# A fitted model's guesses for materials that may not exist (not calculations)

crystal, symmetry, system, method, result
CaSnSbP, "Cc, no. 9", T/K = 300, ML-r2SCAN+rVV10, isotopically pure lattice thermal conductivity 1.28 W m-1 K-1
ordered La₂Mo₀.₆W₀.₄N₄, "P4mm, no. 99", T/K = 300, ML-r2SCAN, isotopically pure lattice thermal conductivity 3.18 W m-1 K-1
K₄In₄Sn₁₉, "P4̄3n, no. 218", temperature: 300, ML-r2SCAN, "isotropic average of the lattice thermal conductivity tensor at room temperature without isotopic disorder (phonon Boltzmann equation, r2SCAN meta-GGA) 0.63 W m-1 K-1"
Si₂Se₃O, "P6₃/mmc, no. 194", T/K = 300, ML-r2SCAN, isotopically pure lattice thermal conductivity 5.8 W m-1 K-1